Neural-network predictions.

## amorphous Zn34N32H34 at 2.495 g/cm³
ML-r2SCAN meta-GGA results
remark: a learned potential made the glass
static relative permittivity εr: 11.0

## NbSc deposited on Al₂O₃
ML-r2SCAN meta-GGA results
remark: a learned potential made the glass
work of adhesion Wad for rigid separation: 4.12 J/m2

## Ni15AlO16 in P4/mmm
ML-r2SCAN+U results
effective mass of electrons: 1.41 m_e

## junction between InAs and In₀.₅Ga₀.₅As₀.₈₇₅P₀.₁₂₅ on In₀.₉₃₇₅Al₀.₀₆₂₅As(001)
ML-HSE06+SOC results
remark: this method failed a lab check
CBO (In₀.₅Ga₀.₅As₀.₈₇₅P₀.₁₂₅ − InAs): 0.16 eV

## Ca₉Sn₃O₂(0001) in #164, from the bulk band edges
ML-HSE06 hybrid DFT results
valence band maximum below the vacuum level: 3.33 eV

## Ac4IrCTeI in P3m1
ML-r2SCAN meta-GGA results
shear modulus: 21.1 GPa

## LaMn₆Ge₆ in #191, neutral Va_{La}, La-rich
ML-r2SCAN meta-GGA results
E_f: 2.74 eV

## YAlO₃ (001) (orthorhombic perovskite type) with a W (110) overlayer
ML-r2SCAN+rVV10 with HSE06 band edges results
n-type Schottky barrier: 3.13 eV

## junction between Ga₀.₉₃₇₅Al₀.₀₆₂₅Sb and AlSb₀.₆₈₇₅As₀.₃₁₂₅ on InP(110)
ML-HSE06+SOC results
remark: this method failed a lab check
CBO (AlAs₀.₃₁₂₅Sb₀.₆₈₇₅ − Al₀.₀₆₂₅Ga₀.₉₃₇₅Sb): 0.01 eV

## Ti₃Te₇ in #166
ML-r2SCAN+rVV10 results
estimated band gap: 0.00 eV

## Na₃Sn₂Be₂Ga₃S₁₀ in #4
ML-r2SCAN meta-GGA results
high-frequency dielectric constant ε∞ (r2SCAN): 5.42

## Al₀.₈Ta₀.₂O₁.₇/GaN gate stack
ML-r2SCAN with hybrid band edges results
remark: a learned potential made the glass; this method failed a lab check
conduction band offset (Al₀.₈Ta₀.₂O₁.₇ relative to GaN): 2.39 eV

## Th(SeO₃)₂ in #119
ML-HSE06 hybrid DFT results
estimated band gap: 5.67 eV

## ordered Ge₀.₁Si₀.₉(1 1 0) in #82, from the bulk band edges
ML-r2SCAN meta-GGA results
valence band maximum below the vacuum level: 5.15 eV

## Ta₂Ru in #63
ML-r2SCAN meta-GGA results
estimated band gap: 0.00 eV

## Bi₂O₃ (010) (bismite type) with a CuZn (110) overlayer
ML-r2SCAN+rVV10 with HSE06 band edges results
n-type Schottky barrier: 1.26 eV